Estimates for ideal, clean interfaces

| Crystal | Theory | Remark | Work of separation [J/m2] |
|---|---|---|---|
| Fd-3m ZnAl2O4(100) on P4/nmm BiOCl(001) | ML-predicted r²SCAN+rVV10 | - | 0.81 |
| Ti₃O (0001)/KCl (100) interface | ML-predicted r²SCAN+rVV10 | this method failed a lab check: work of separation | 0.56 |
| Zr (101̄0)/YB₁₂ (110) interface | ML-predicted r²SCAN+rVV10 | - | 5.18 |
| Nb₂Se (001)/TbN (100) interface | ML-predicted r²SCAN+rVV10 | this method failed a lab check: work of separation | 1.48 |
| KErS₂ (101̄4)/BaHfN₂ (001) interface | ML-predicted r²SCAN+rVV10 | - | 1 |
| A15 W (110)/NiMnSb (110) interface | ML-predicted r²SCAN+rVV10 | - | 3.77 |
| LaPt₂ (100)/Ta₃AlC₂ (0001) interface | ML-predicted r²SCAN+rVV10 | - | 3.63 |
| LaZn₅ (112̄1)/TiC (100) interface | ML-predicted r²SCAN+rVV10 | - | 2.15 |